Estimated by a model fitted to DFT

We ran ML-estimated r2SCAN+rVV10 on Ibam V6Si5(011)/Cmcm DyCl3(010) (remark: this method failed a lab check: work of separation) and found that its work of separation per unit area is 0.77 J/m².
When Fm-3m Rh(110)/I-4 Ni3P(100) is calculated with ML-estimated r2SCAN+rVV10, the work of separation per unit area is 4.41 J/m².
When Pm-3m VTc(100)/I-42d AgAlSe2(101) is calculated with ML-estimated r2SCAN+rVV10 (remark: this method failed a lab check: work of separation), the work of separation per unit area is 2.5 J/m².
We ran ML-estimated r2SCAN+rVV10 on Cmcm NiB(010)/R-3m KErTe2(10-14) (remark: this method failed a lab check: work of separation) and found that its work of separation per unit area is 0.93 J/m².
We ran ML-estimated r2SCAN+rVV10 on Cmcm TiSi2(010)/Pnma PtSi(011) and found that its work of separation per unit area is 2.89 J/m².
We ran ML-estimated r2SCAN+rVV10 on Fm-3m Au(111)/Pm-3m SrTl(111) and found that its work of separation per unit area is 1.94 J/m².
We ran ML-estimated r2SCAN+rVV10 on P6322 Ni3N(0001) on I-42m V3S(110) and found that its work of separation per unit area is 3.95 J/m².
When CoAl(110) on Li2SiO3(100) (lithium metasilicate structure) is calculated with ML-estimated r2SCAN+rVV10 (remark: this method failed a lab check: a work of adhesion's change between two substrates), the interface separation energy is 0.47 J/m².
We ran ML-estimated r2SCAN+rVV10 on C2/m NbSb2(10-1)/Fd-3m SrPd2(111) and found that its work of separation per unit area is 1.83 J/m².
We ran ML-estimated r2SCAN+rVV10 on C2/c Cu6Sn5(100)/Fm-3m Na2Te(110) (remark: this method failed a lab check: work of separation) and found that its work of separation per unit area is 0.74 J/m².
When Fm-3m YP(100)/Fd-3m Pd13Te3(100) is calculated with ML-estimated r2SCAN+rVV10, the work of separation per unit area is 2.21 J/m².
We ran ML-estimated r2SCAN+rVV10 on R-3m Bi2Te2S(0001)/Fm-3m CaF2(110) and found that its work of separation per unit area is 0.26 J/m².
We ran ML-estimated r2SCAN+rVV10 on R-3m Ba2NF(10-14) on Pnma LaInO3(001) and found that its work of separation per unit area is 1.01 J/m².
We ran ML-estimated r2SCAN+rVV10 on P63/mmc AlTi4N3(0001)/I4/mcm TiSb2(110) and found that its work of separation per unit area is 3.38 J/m².
We ran ML-estimated r2SCAN+rVV10 on Fm-3m Rh(111) on Fm-3m CaSe(100) (remark: this method failed a lab check: work of separation) and found that its work of separation per unit area is 1.44 J/m².
We ran ML-estimated r2SCAN+rVV10 on Fm-3m Ag(110)/P6/mmm TiB2(0001) and found that its work of separation per unit area is 3.29 J/m².
When Pm-3m NbIr3(100) on Fd-3m YRh2(110) is calculated with ML-estimated r2SCAN+rVV10, the work of separation per unit area is 4.47 J/m².
When P63/mmc La(0001)/Fm-3m HfC(100) is calculated with ML-estimated r2SCAN+rVV10, the work of separation per unit area is 2.2 J/m².
We ran ML-estimated r2SCAN+rVV10 on Fm-3m Ir(100)/I4mm BaSrTi2O6(100) [perovskite (110)] (remark: this method failed a lab check: work of separation) and found that its work of separation per unit area is 1.7 J/m².
We ran ML-estimated r2SCAN+rVV10 on P63/mmc WSe2(0001)/Immm RbO(001) and found that its work of separation per unit area is 0.28 J/m².
When I4/mmm ZrAl3(001)/P63/mmc Ta2AlC(0001) is calculated with ML-estimated r2SCAN+rVV10, the work of separation per unit area is 4.32 J/m².
When Im-3m Li(110)/Pnma LaYO3(100) is calculated with ML-estimated r2SCAN+rVV10 (remark: this method failed a lab check: work of separation), the work of separation per unit area is 1.11 J/m².
When Pm-3m LaPb3(100)/Fm-3m Co2MnGa(111) is calculated with ML-estimated r2SCAN+rVV10, the work of separation per unit area is 2.68 J/m².
We ran ML-estimated r2SCAN+rVV10 on Pm-3m YPt3(111) on Fm-3m BaTe(100) (remark: this method failed a lab check: work of separation) and found that its work of separation per unit area is 1.29 J/m².